A fitted model's guesses for materials that may not exist.

| Formula | Symmetry | Case | Theory | Remark | Transition level ε(1+/0) measured from the VBM [eV] |
|---|---|---|---|---|---|
| LiGe3SbSe5 | R3m | interstitial Se | ML-r2SCAN+rVV10 with HSE06 band edges | further charges may be stable | 0.30 |
| Sr3As4 | No. 43 | vanadium dopant on an arsenic site | ML-DFT-HSE06 | further charges may be stable | 0.45 |
| CuFeO2 | R-3m | interstitial Cu | ML-r2SCAN with HSE06 band edges | further charges may be stable | 1.69 |
| C7H5BrO3 | No. 2 | chlorine dopant on an oxygen site | ML-DFT-HSE06 | further charges may be stable | 1.65 |
| BaCa5Te6 | C2/m | La on Ba's site | ML-DFT-HSE06 | further charges may be stable | 2.26 |
| HfPbO4 | No. 12 | nitrogen dopant on an oxygen site | ML-r2SCAN+rVV10 with HSE06 band edges | further charges may be stable | 1.30 |
| TlHfO(AsO4) | No. 14 | lead dopant on a thallium site | ML-r2SCAN with HSE06 band edges | further charges may be stable | 3.72 |
| trigonal Mg3Sb2 | - | tellurium dopant on a magnesium site | ML-DFT-HSE06 | further charges may be stable | 0.22 |